None of the values below was calculated or measured; each is a machine-learned estimate of what the named method would yield. Some random noise has been added.

With the ML-HSE06 functional, the binding energy (cost of moving the two defects far apart, all species neutral) for C substituting for Si with Ni at an interstitial site as its nearest neighbour in SiGe works out to 0.2 eV.
Here the defect-pair binding energy (all species neutral, positive for attraction) for SiGe with one Ag atom in an interstitial position sitting right next to Zr on the Ge sublattice is given by ML-HSE06 as 2.4 eV.
The ML-r2SCAN+rVV10 functional places the relaxed separation work for a layer of Ir(111) on a substrate of ZnTiO3(0001) (ilmenite structure) with 4.5 atoms/nm² of Ti sandwiched between them (remark: this method failed a lab check: a work of adhesion's change between two substrates) at 3.60 J/m2.
ML-r2SCAN predicts the work of adhesion (energy per area to part the interface into relaxed surfaces, leaving the impurity where the energy is lower) for a film of NiAl(110) on CoSi2(110) (fluorite structure) with C at an areal density of 6.7 nm^-2 at the interface (remark: not checked against measurements) to be 2.29 J/m².
With ML-r2SCAN, the interfacial segregation energy for an interstitial Pd atom at the plane of contact between Pd and SiGe(110) (remark: an idealized interface) is -2.5 eV.
In the ML-HSE06 description of an extra Zr atom between lattice sites next to a vacancy in Ge (Fd-3m), the pair binding energy (energy of the isolated neutral defects minus that of the neutral pair) is 2.4 eV.
Entry for an extra Ag atom between lattice sites with Pt on the Ge sublattice as its nearest neighbour in SiGe: ML-HSE06 defect-pair binding energy (all species neutral, positive for attraction) = 1.4 eV.
